The following values are all machine-learning estimates of the named functional's results, rather than calculations or measurements. Some random noise has been added.

For reference, the ML-predicted HSE06 pairing energy (isolated neutral defects minus neutral pair, positive if bound) for the nearest-neighbour pair of the Ga-on-Si substitution and the Na interstitial in SiGe is about 1.02 eV.
The full dissociation energy (cost of separating the cluster into a vacancy and individual dopants, all neutral) that ML-predicted HSE06 assigns to the vacancy-dopant cluster C2Sn2V in silicon is 2.9 eV.
[ML-predicted HSE06] The binding energy of the added interstitial for the Sn2V cluster in germanium with an extra Ni atom between lattice sites attached (remark: all defects neutral) is 2.8 eV.
For the defect-defect binding energy for a pair of adjacent defects in SiGe, ordered as zinc blende (the real alloy is random) comprising the Au interstitial and substitutional Cu on the Ge site (remark: all defects neutral), the ML-predicted HSE06 value is about 1.6 eV.
Entry for a single F atom replacing Ge in the first coordination shell of the C-on-Ge substitution in SiGe, ordered as zinc blende (the real alloy is random): ML-predicted HSE06 binding energy (neutral pair relative to its separate neutral parts, positive if bound) = 0.7 eV.
With ML-predicted HSE06, the binding energy (neutral pair relative to its separate neutral parts, positive if bound) for Ag substituting for Ge in the first coordination shell of interstitial S in Ge is about 1.1 eV.
The ML-predicted HSE06 number for the binding energy (drop in energy from two distant neutral defects to one neutral pair) of the Au_Si substitutional defect paired with an extra vanadium atom between lattice sites at nearest-neighbour distance in SiGe, ordered as zinc blende (the real alloy is random) is 1.7 eV.
We consider the vacancy-centred BeV cluster in Si (Fd-3m) after capturing a single Ag interstitial, for which the ML-predicted HSE06 interstitial detachment energy (cost of moving the added interstitial far from the cluster, all species neutral) is 4.4 eV.
The binding energy of the added interstitial that ML-predicted HSE06 assigns to interstitial Hf bound to a cluster of one N substituted next to a vacancy in germanium (remark: all defects neutral) is 5.50 eV.
Question: For the first-neighbour pair formed by Cu on the Si sublattice and Mn on a host lattice site in silicon, what is the pair stabilization energy (energy saved by combining two neutral defects into a neutral complex) in ML-predicted HSE06? Answer: about 0.80 eV.
The entry for a vacancy whose nearest neighbours include four B in silicon with the Na interstitial attached (remark: all defects neutral) records the ML-predicted HSE06 incremental interstitial binding energy as about 3.9 eV.
ML-predicted HSE06 binding energy (cost of moving the two defects far apart, all species neutral) for Ge (Fd-3m) with the Hf interstitial sitting right next to one Hf atom in an interstitial position: 1.9 eV.
For the pair dissociation energy (energy needed to split the neutral pair into isolated neutral defects) of one Cu atom in place of a host Ge atom with the C interstitial as its nearest neighbour in SiGe, ordered as zinc blende (the real alloy is random), ML-predicted HSE06 yields 2.12 eV.
